Surrogate-model predictions for possibly hypothetical materials (not simulated directly).

Q: What does ML-r2SCAN give for Ag2 Ge1 S2 Se1 (space group Imm2)?
A: The formation energy is -0.26 eV per atom.

Task: estimate the ML-r2SCAN result for N6 O24 Sb1 Ta3 (space group R3).
Answer: formation energy -1.29 eV per atom

Q: What does ML-r2SCAN give for the (011̄) face of Ba-Ag-Au compound Ba₃AgAu (space group P1̄)?
A: The surface energy is 0.37 J/m².

Q: What does ML-r2SCAN, from the Fermi surface give for ScTiNb₂N₄ (scandium titanium niobium nitride) (space group R3̄m)?
A: The mean plasma frequency is 6.12 eV.

Q: What does ML-HSE06, on the structure from r2SCAN+rVV10 give for Ag3SbS3 (space group I-42m)?
A: The electronic permittivity in HSE06 is 7.44.

Task: estimate the ML-r2SCAN result for V3Li (space group Pm-3n) (remark: without LO-TO splitting).
Answer: highest zone-center phonon frequency 407 cm⁻¹

Q: What does ML-r2SCAN with HSE06's shift give for a-(TeO₂)₀.₄₈(HfO₂)₀.₃₉(ZrO₂)₀.₁₃ (remark: a learned potential made the glass; this method failed a lab check)?
A: The predicted Tauc gap is 3.89 eV.

Task: estimate the ML-r2SCAN result for the (211) surface of Ca4Bi2Te (space group I-42d).
Answer: surface energy 0.63 J/m²

Q: What does ML-r2SCAN give for ErAs on CdSe(10-10)?
A: The interface energy is -0.34 J/m².

Q: What does ML-r2SCAN give for Cd and Zn on each other's sites in CdZn2S3 (space group Fdd2) (charge: 0)?
A: The energy to exchange two nearby atoms is -0.02 eV.

Task: estimate the ML-HSE06 result for Mg6Sn2NF (space group Fm-3m).
Answer: formation energy -0.78 eV per atom

Q: What does an ML model of a dielectric-dependent hybrid + spin-orbit coupling give for the junction between CaTiO₃ and BiAlO₃, (001) orientation, at the in-plane lattice constant of LaAlO₃ (remark: this method failed a lab check)?
A: The electron barrier from the first layer into the second is -0.22 eV.

Task: estimate the ML-HSE06 result for antisite scandium on the selenium sublattice (Sc(Se)) in AgScSe₂ (silver scandium selenide) (space group I4̄2d) (remark: further charges may be stable).
Answer: transition level above valence band (0/-1) 1.98 eV

Q: What does ML-r2SCAN give for the (102) face of V-Al-In compound VAl₂In (space group P4₂/mmc)?
A: The adsorption energy of O by r2SCAN is -1.98 eV.

Task: estimate the ML-r2SCAN+rVV10 result for C₁₆H₁₈BrNO₄ (space group P2₁).
Answer: formation energy -0.22 eV per atom

Task: estimate the ML-r2SCAN+rVV10 result for RaPbBr₄ (radium lead bromide) (space group P4/mmm).
Answer: mean electron effective mass 0.42 electron masses